Estimates, from a fitted model

Table. ML-estimated coefficient of thermal expansion [ppm/K].
Ba6Mg3Ni3N10W = 14
NbFeP = 8
Li3CaBr5 = 40
Na0.98Fe0.3Co0.7O2 = 11
ZnSm4S7 = 12
ZnPrSi = 12
BrO3 (space group Pm-3m, No. 221) = 33
Mg2.99Pr0.01P1.78As0.22 = 13
Cd2Ge = 18
GaCr2CsS5 = 13
KLaMo2S8 = 18
TiGa (space group Pm-3m) = 11
Cs3LiMo2O8 = 30
NbGd3O7 = 9
Ti(WO4)2 = -8
CdSb2O4 = 10
Cd1.4Ca0.6Re2O7 (space group Fd-3m, No. 227) = 5.8
Ba2NdVB8O18 = 10
P2Pt3 = 10
TaC0.735N0.245 = 7.3
Hf3Si0.74Ge0.26C2 = 7.8
Ba0.0592Sr0.0198Ca0.3Pb0.621F2 = 22
Ti2Al2SrO8 = 4.3
HfVF7 = 4.6